ML-r2SCAN with hybrid band edges predicts that a film of Ho0.8Ta0.2O1.46N0.16 on GaN (remark: a learned potential made the glass; this method failed a lab check; 4f levels left out) has an electron barrier of 1.48 eV.
ML-r2SCAN with hybrid band edges gives a film of Lu0.6Ca0.4O1.3 on 4H-SiC (remark: a learned potential made the glass; this method failed a lab check) an electron barrier of -0.27 eV.
ML-r2SCAN with hybrid band edges gives a film of Hf0.6Lu0.4O1.1N0.47 on GaN (remark: a learned potential made the glass; this method failed a lab check) an electron barrier of 1.14 eV.
ML-r2SCAN with hybrid band edges predicts that a film of Al0.7Dy0.3O1.5 on single-layer WSe2 (remark: a learned potential made the glass; this method failed a lab check; 4f levels left out) has an electron barrier of 1.91 eV.